Estimates for ideal, clean interfaces

When a CuAu(101)/B-terminated AlB$_{2}$(0001) (aluminium diboride structure) stack is calculated with surrogate r²SCAN+rVV10 (remark: this method has passed no lab check, and failed one on pairs that react), the work of interfacial separation per unit area is 2.35 J/m².

When rhombohedral ZnSnF$_{6}$(01-12) with an orthorhombic NiSi(001) overlayer is calculated with surrogate r²SCAN+rVV10 (remark: this method failed a lab check: work of separation), the interface separation energy is 0.79 J/m².

When Pnma IrSi(101) on Pm-3m LuPd(100) is calculated with surrogate r²SCAN+rVV10, the interface separation energy is 3.99 J/m².

We ran surrogate r²SCAN+rVV10 on P63mc MoN(10-11) on P63/mmc Sr(0001) and found that its interface separation energy is 2.27 J/m².

When monoclinic La$_{2}$Si$_{2}$O$_{7}$(011) with an orthorhombic SiS$_{2}$(010) overlayer is calculated with surrogate r²SCAN+rVV10, the interface separation energy is 0.29 J/m².

When hexagonal Ti$_{2}$AlN(10-10) with a cubic TaC(100) overlayer is calculated with surrogate r²SCAN+rVV10, the interface separation energy is 1.64 J/m².

We ran surrogate r²SCAN+rVV10 on hexagonal InGaO$_{3}$(10-10) with a tetragonal In(101) overlayer (remark: this method failed a lab check: work of separation) and found that its interface separation energy is 1.01 J/m².

When Fm-3m Ir(111) on I-42m Ag2BaGeS4(001) is calculated with surrogate r²SCAN+rVV10 (remark: this method failed a lab check: work of separation), the interface separation energy is 1.61 J/m².

We ran surrogate r²SCAN+rVV10 on monoclinic Cu$_{2}$SiSe$_{3}$(010) with a monoclinic SrNb$_{2}$O$_{6}$(010) overlayer and found that its interface separation energy is 0.78 J/m².

We ran surrogate r²SCAN+rVV10 on tetragonal Hf$_{2}$Ge(101) with an orthorhombic YSi(001) overlayer and found that its interface separation energy is 2.37 J/m².

When cubic BaSe(100) with a cubic Ti$_{3}$AlN(100) overlayer is calculated with surrogate r²SCAN+rVV10 (remark: this method failed a lab check: work of separation), the interface separation energy is 0.79 J/m².

We ran surrogate r²SCAN+rVV10 on cubic K$_{2}$Pt(111) with an orthorhombic ZrSi(010) overlayer (remark: this method failed a lab check: work of separation) and found that its interface separation energy is 0.51 J/m².

We ran surrogate r²SCAN+rVV10 on orthorhombic GdGaO$_{3}$(100) with a hexagonal TiB$_{2}$(0001) overlayer (remark: this method failed a lab check: work of separation) and found that its interface separation energy is 3.5 J/m².

We ran surrogate r²SCAN+rVV10 on hexagonal FeSn(10-10) with a W(111) [Im-3m] overlayer and found that its interface separation energy is 3.68 J/m².

When Cmcm SrSn(001) on Fm-3m GdSb(100) is calculated with surrogate r²SCAN+rVV10, the interface separation energy is 1.06 J/m².

We ran surrogate r²SCAN+rVV10 on cubic CaF$_{2}$(111) with a cubic Ni$_{3}$Si(111) overlayer (remark: this method failed a lab check: work of separation) and found that its interface separation energy is 0.48 J/m².